# Machine-learning estimates for known or invented materials (not simulated directly)

## Ag2KAsBi4 (space group I-42m), neutral K vacancy, K-rich
ML-r2SCAN results
ΔE_f: 1.72 eV

## barium calcium zirconium oxide (BaCa3Zr4O12) (space group Cm), point defect V(Ca) (q = 0), at the Ca-rich extreme
ML-r2SCAN results
ΔE_f: 9.43 eV

## AgGe7Nd9S9Sb (space group R-3m), point defect V(S) (q = 0), at the S-rich extreme
ML-r2SCAN results
ΔE_f: 4.39 eV

## copper nickel manganese oxide (Cu5NiMn6O16) (space group C2221), point defect V(O) (q = 0), at the O-rich extreme
ML-r2SCAN results
ΔE_f: 2.91 eV

## CsO8RuS7V4Zr (space group P21/c), point defect Vac(S) (q = 0), at the S-rich extreme
ML-r2SCAN results
ΔE_f: 0.70 eV

## BiIrPo (space group P213), point defect V(Ir) (q = 0), at the Ir-rich extreme
ML-r2SCAN results
ΔE_f: 1.34 eV

## magnesium molybdenum nitride (Mg3MoN4) (space group Pmn21), point defect V(Mg) (q = 0), at the Mg-rich extreme
ML-r2SCAN results
ΔE_f: 6.92 eV

## titanium nitride (Ti4N) (space group Cmmm), point defect V(Ti) (q = 0), at the Ti-rich extreme
ML-r2SCAN results
ΔE_f: 3.22 eV

## Na2AlWO5F (space group Imma), neutral W vacancy, W-rich
ML-r2SCAN results
ΔE_f: 14.88 eV

## nickel rhodium oxide (Ni5Rh2O8) (space group P-1), point defect V(Rh) (q = 0), at the Rh-rich extreme
ML-r2SCAN+U results
ΔE_f: 1.64 eV

## iridium aluminum silicide (Ir19Al16Si26) (space group C2), point defect V(Ir) (q = 0), at the Ir-rich extreme
ML-r2SCAN results
ΔE_f: 0.31 eV

## Mo4N12Sc2Tl3Y3 (space group P-1), point defect V(N) (q = 0), at the N-rich extreme
ML-r2SCAN results
ΔE_f: 1.86 eV

## NaNbOBr4 (space group C2), neutral O vacancy, O-rich
ML-r2SCAN+rVV10 results
ΔE_f: 5.25 eV

## strontium iridium silicide (SrIrSi3) (space group I4mm), point defect V(Sr) (q = 0), at the Sr-rich extreme
ML-r2SCAN results
ΔE_f: 3.81 eV

## Ag2Al4Se11Sr2Tl (space group P1), point defect V(Ag) (q = 0), at the Ag-rich extreme
ML-r2SCAN+rVV10 results
ΔE_f: 1.05 eV

## CsAl(SO4)2 (space group R-3), neutral O vacancy, O-rich
ML-r2SCAN+U results
ΔE_f: 3.07 eV